Estimates from a network trained on simulations for materials that may not exist (not simulated directly).

With ML-r2SCAN, we obtain for the niobium–iridium anti-site defect pair in NbV2Ir3 (P4/mmm, #123) (charge: 0) a total energy change on exchanging the positions of two nearby atoms of 1.03 eV.

With ML-r2SCAN, we obtain for the indium–titanium anti-site defect pair in TiIn3 (I4/mmm, #139) (charge: 0) a total energy change on exchanging the positions of two nearby atoms of 1.78 eV.

Calculations on the selenium–sulfur anti-site defect pair in Se2S (P2/c, #13) (charge: 0) with ML-r2SCAN yield a total energy change on exchanging the positions of two nearby atoms of 0.21 eV.

Calculations on Cr and Mg on each other's sites in Mg2CrRh5B2 (P4/mbm) (charge: 0) with ML-r2SCAN yield a total energy change on exchanging the positions of two nearby atoms of 0.47 eV.

With ML-r2SCAN, we obtain for the nickel–niobium anti-site defect pair in Nb6Ni2H (P-3m1, #164) (charge: 0) a total energy change on exchanging the positions of two nearby atoms of 1.12 eV.

With ML-r2SCAN, we obtain for Al and In on each other's sites in In3AlN4 (Cmc21) (charge: 0) a total energy change on exchanging the positions of two nearby atoms of 0.08 eV.

With ML-r2SCAN, we obtain for Ir and Mn on each other's sites in Sc2Mn3Ir (C2/m) (charge: 0) a total energy change on exchanging the positions of two nearby atoms of 0.44 eV.

With ML-r2SCAN+rVV10, we obtain for Sb and Te on each other's sites in Ca4SbNTe (Cmcm) (charge: 0) a total energy change on exchanging the positions of two nearby atoms of -0.05 eV.

With ML-r2SCAN, we obtain for the palladium–titanium anti-site defect pair in TiPd3 (Pmmn, #59) (charge: 0) a total energy change on exchanging the positions of two nearby atoms of 1.36 eV.

Calculations on the germanium–copper anti-site defect pair in CuGeSeS (I212121, #24) (charge: 0) with ML-r2SCAN yield a total energy change on exchanging the positions of two nearby atoms of 1.26 eV.

With ML-r2SCAN+rVV10, we obtain for the nitrogen–oxygen anti-site defect pair in P4H8N2O3 (P21/c, #14) (charge: 0) a total energy change on exchanging the positions of two nearby atoms of 0.90 eV.

Calculations on the vanadium–zinc anti-site defect pair in columbite-type ZnV2O6 (charge: 0) with ML-r2SCAN yield a total energy change on exchanging the positions of two nearby atoms of 1.74 eV.

Calculations on the nickel–scandium anti-site defect pair in Sc4Ni3C5 (C2/m, #12) (charge: 0) with ML-r2SCAN yield a total energy change on exchanging the positions of two nearby atoms of 3.21 eV.

With ML-r2SCAN, we obtain for In and Pd on each other's sites in PdIn2 (Imma) (charge: 0) a total energy change on exchanging the positions of two nearby atoms of 1.54 eV.

Calculations on the selenium–chromium anti-site defect pair in Cr3Se8 (R-3, #148) (charge: 0) with ML-r2SCAN yield a total energy change on exchanging the positions of two nearby atoms of 3.39 eV.

With ML-r2SCAN, we obtain for the magnesium–vanadium anti-site defect pair in MgZr2V2Bi2O13 (P2/c, #13) (charge: 0) a total energy change on exchanging the positions of two nearby atoms of 1.62 eV.

Calculations on the copper–strontium anti-site defect pair in Sr3Cu2O5 (Immm, #71) (charge: 0) with ML-r2SCAN yield a total energy change on exchanging the positions of two nearby atoms of 3.50 eV.

Calculations on the platinum–gold anti-site defect pair in RhPt6Au (P4/mmm, #123) (charge: 0) with ML-r2SCAN yield a total energy change on exchanging the positions of two nearby atoms of 0.00 eV.

Calculations on the molybdenum–magnesium anti-site defect pair in MgMoO4 (R-3, #148) (charge: 0) with ML-r2SCAN yield a total energy change on exchanging the positions of two nearby atoms of 4.72 eV.

With ML-r2SCAN+U, we obtain for the sodium–cobalt anti-site defect pair in Na2Li2CoTeO6 (C2, #5) (charge: 0) a total energy change on exchanging the positions of two nearby atoms of 0.50 eV.

With ML-r2SCAN+rVV10, we obtain for the mercury–barium anti-site defect pair in BaHg2CdTe4 (I-42m, #121) (charge: 0) a total energy change on exchanging the positions of two nearby atoms of 1.41 eV.

With ML-r2SCAN, we obtain for B and Ni on each other's sites in Ac3Ni2B2N3 (I4/mmm) (charge: 0) a total energy change on exchanging the positions of two nearby atoms of 2.07 eV.

Calculations on the chromium–nickel anti-site defect pair in NiCr2Se4 (C2/m, #12) (charge: 0) with ML-r2SCAN yield a total energy change on exchanging the positions of two nearby atoms of 0.32 eV.

Calculations on the magnesium–cobalt anti-site defect pair in MgCo2O4 (I41/a, #88) (charge: 0) with ML-r2SCAN+U yield a total energy change on exchanging the positions of two nearby atoms of 0.90 eV.

With ML-r2SCAN, we obtain for the copper–calcium anti-site defect pair in Ca2CuN2 (I4/mmm, #139) (charge: 0) a total energy change on exchanging the positions of two nearby atoms of 3.23 eV.

With ML-r2SCAN, we obtain for the neodymium–manganese anti-site defect pair in Nd2MnN3 (Immm, #71) (charge: 0) a total energy change on exchanging the positions of two nearby atoms of 3.73 eV.

With ML-r2SCAN, we obtain for Sc and Ti on each other's sites in ScTi2Cr8W (R-3m) (charge: 0) a total energy change on exchanging the positions of two nearby atoms of 0.19 eV.

With ML-r2SCAN, we obtain for Pd and Pt on each other's sites in PtPd (Pmma) (charge: 0) a total energy change on exchanging the positions of two nearby atoms of 0.16 eV.

Calculations on Mn and Zr on each other's sites in MnZrF6 (I4/mmm) (charge: 0) with ML-r2SCAN+U yield a total energy change on exchanging the positions of two nearby atoms of 1.78 eV.

Calculations on the germanium–aluminum anti-site defect pair in GeAl4Se8 (I-4m2, #119) (charge: 0) with ML-r2SCAN yield a total energy change on exchanging the positions of two nearby atoms of 0.59 eV.

Calculations on the zirconium–boron anti-site defect pair in Ti2B3Zr (R-3m, #166) (charge: 0) with ML-r2SCAN yield a total energy change on exchanging the positions of two nearby atoms of 6.38 eV.

Calculations on the rubidium–sodium anti-site defect pair in RbNaTlBi (P-1, #2) (charge: 0) with ML-r2SCAN yield a total energy change on exchanging the positions of two nearby atoms of 0.28 eV.